## Cr5Ru19P12 in P-62m, (10-10) surface
ML-RPBE results
adsorption energy of H by RPBE: -0.66 eV

## YNi3 (101) surface in I-42d, #122
ML-r²SCAN results
adsorption energy of N by r2SCAN: -1.34 eV